Estimated by a model fitted to DFT

Task: estimate the ML-predicted r²SCAN+rVV10 result for cubic LuMg(100) on a cubic Nb<sub>3</sub>Au(100) substrate.
Answer: W<sub>sep</sub> 3.49 J/m²

Q: What does ML-predicted r²SCAN+rVV10 give for cubic ErMg(100) on a hexagonal Ru<sub>7</sub>B<sub>3</sub>(0001) substrate?
A: The W<sub>sep</sub> is 4.33 J/m².

Task: estimate the ML-predicted r²SCAN+rVV10 result for P6/mmm YSi2(10-10) on P63/mcm Sc5Si3(0001).
Answer: W<sub>sep</sub> 2.68 J/m²

Task: estimate the ML-predicted r²SCAN+rVV10 result for RuAl(110) on top of X1 oxyorthosilicate-structured La<sub>2</sub>SiO<sub>5</sub>(−101) (remark: this method failed a lab check: a work of adhesion's change between two substrates).
Answer: W<sub>sep</sub> 1.21 J/m²

Q: What does ML-predicted r²SCAN+rVV10 give for rhombohedral HgIn(10-14) on an orthorhombic NiSi(111) substrate?
A: The W<sub>sep</sub> is 2.15 J/m².

Task: estimate the ML-predicted r²SCAN+rVV10 result for Ce(001) on top of wolframite-structured InTaO<sub>4</sub>(−111) (remark: this method failed a lab check: a work of adhesion's change between two substrates).
Answer: W<sub>sep</sub> 2.87 J/m²

Task: estimate the ML-predicted r²SCAN+rVV10 result for cubic ZrB<sub>12</sub>(100) on a rhombohedral LaCuO<sub>3</sub>(01-12) substrate.
Answer: W<sub>sep</sub> 5.87 J/m²

Q: What does ML-predicted r²SCAN+rVV10 give for P21/m TaSe3(001) on P63/mmc NiAs(10-11)?
A: The W<sub>sep</sub> is 1.09 J/m².

Task: estimate the ML-predicted r²SCAN+rVV10 result for F-43m InP(110) on R-3m RbHoSe2(10-14).
Answer: W<sub>sep</sub> 0.56 J/m²

Task: estimate the ML-predicted r²SCAN+rVV10 result for hexagonal LaZn<sub>5</sub>(10-10) on an orthorhombic Cr<sub>3</sub>C<sub>2</sub>(001) substrate.
Answer: W<sub>sep</sub> 3.18 J/m²

Task: estimate the ML-predicted r²SCAN+rVV10 result for tetragonal MnIr(110) on a trigonal HfTe<sub>2</sub>(0001) substrate.
Answer: W<sub>sep</sub> 1.35 J/m²

Task: estimate the ML-predicted r²SCAN+rVV10 result for cubic MgAg(100) on a tetragonal MgF<sub>2</sub>(101) substrate (remark: this method failed a lab check: work of separation).
Answer: W<sub>sep</sub> 0.64 J/m²